Surrogate-model predictions

Task: estimate the surrogate r2SCAN+rVV10 result for TaO2(100) on top of NiS(02-21).
Answer: work per unit area to separate the interface into two free surfaces 1.12 J/m2

Task: estimate the surrogate r2SCAN+rVV10 result for I4/mcm TiSb2(110) on P-3m1 Ta2C(01-11).
Answer: work per unit area to separate the interface into two free surfaces 2.44 J/m2

Task: estimate the surrogate r2SCAN+rVV10 result for Fm-3m Co2FeAl(100) on P63/mmc Hf3Al3C5(0001).
Answer: work per unit area to separate the interface into two free surfaces 3.95 J/m2

Q: What does surrogate r2SCAN+rVV10 give for Fddd TiSi2(010) on P63/mmc WSe2(0001) (remark: this method failed a lab check: work of separation)?
A: The work per unit area to separate the interface into two free surfaces is 0.42 J/m2.

Task: estimate the surrogate r2SCAN+rVV10 result for Al(111) on top of Ti9Se2(010).
Answer: work per unit area to separate the interface into two free surfaces 2.04 J/m2

Q: What does surrogate r2SCAN+rVV10 give for Tm(10-10) on top of ferroelectric orthorhombic ZrO2(100) (remark: this method failed a lab check: work of separation)?
A: The work per unit area to separate the interface into two free surfaces is 2.29 J/m2.

Task: estimate the surrogate r2SCAN+rVV10 result for ZrB2(0001) on top of AgCl(100) (remark: this method failed a lab check: work of separation).
Answer: work per unit area to separate the interface into two free surfaces 2.76 J/m2

Task: estimate the surrogate r2SCAN+rVV10 result for TiSi2(010) [Cmcm] on top of Ta6S(100).
Answer: work per unit area to separate the interface into two free surfaces 3.94 J/m2

Q: What does surrogate r2SCAN+rVV10 give for TaTe2(20-1) on top of Cu3Au(100)?
A: The work per unit area to separate the interface into two free surfaces is 1.43 J/m2.

Q: What does surrogate r2SCAN+rVV10 give for SnS2(0001) on top of tetragonal PbTiO3(210)?
A: The work per unit area to separate the interface into two free surfaces is 0.34 J/m2.

Task: estimate the surrogate r2SCAN+rVV10 result for FeNi3(111) on top of AlF3(0001) (remark: this method failed a lab check: work of separation).
Answer: work per unit area to separate the interface into two free surfaces 0.57 J/m2

Q: What does surrogate r2SCAN+rVV10 give for Co2AlSi2(11-20) on top of CuCl(110) (remark: this method failed a lab check: work of separation)?
A: The work per unit area to separate the interface into two free surfaces is 1.11 J/m2.

Task: estimate the surrogate r2SCAN+rVV10 result for Hf2Ge(211) on top of CuInS2(101) (remark: this method failed a lab check: work of separation).
Answer: work per unit area to separate the interface into two free surfaces 2.08 J/m2

Task: estimate the surrogate r2SCAN+rVV10 result for Rh(110) on top of BiI3(01-12) (remark: this method failed a lab check: work of separation).
Answer: work per unit area to separate the interface into two free surfaces 1.87 J/m2

Q: What does surrogate r2SCAN+rVV10 give for Pb(111) in contact with Ta-terminated tungsten carbide-structured TaN(0001) (remark: this method has passed no lab check, and failed one on pairs that react)?
A: The reversible work per unit area to separate the interface into two free surfaces is 2.97 J/m2.

Task: estimate the surrogate r2SCAN+rVV10 result for ZrB2(11-20) on top of Pd2B(101).
Answer: work per unit area to separate the interface into two free surfaces 3.47 J/m2

Task: estimate the surrogate r2SCAN+rVV10 result for DyH2(111) on top of monoclinic ZrO2(110) (remark: this method failed a lab check: work of separation).
Answer: work per unit area to separate the interface into two free surfaces 1.5 J/m2

Task: estimate the surrogate r2SCAN+rVV10 result for BeSe(110) on top of Gd3NbO7(100).
Answer: work per unit area to separate the interface into two free surfaces 1.59 J/m2

Q: What does surrogate r2SCAN+rVV10 give for Cmcm LaRh(001) on P4/mmm TiAl(101)?
A: The work per unit area to separate the interface into two free surfaces is 2.59 J/m2.

Task: estimate the surrogate r2SCAN+rVV10 result for TiAl(101) in contact with Al2SiO5(101) (remark: this method failed a lab check: a work of adhesion's change between two substrates).
Answer: reversible work per unit area to separate the interface into two free surfaces 1.22 J/m2

Q: What does surrogate r2SCAN+rVV10 give for CaGeN2(001) on top of hexagonal MoS2(0001)?
A: The work per unit area to separate the interface into two free surfaces is 0.61 J/m2.

Task: estimate the surrogate r2SCAN+rVV10 result for CoAl(110) on top of Rb3AuO(110) (remark: this method failed a lab check: work of separation).
Answer: work per unit area to separate the interface into two free surfaces 0.42 J/m2

Task: estimate the surrogate r2SCAN+rVV10 result for Nb(110) in contact with CeO2(110) (remark: this method failed a lab check: a work of adhesion's change between two substrates).
Answer: reversible work per unit area to separate the interface into two free surfaces 2.81 J/m2

Q: What does surrogate r2SCAN+rVV10 give for Pnnm FeSe2(010) on P42/mnm Bi2MgO6(110)?
A: The work per unit area to separate the interface into two free surfaces is 1.29 J/m2.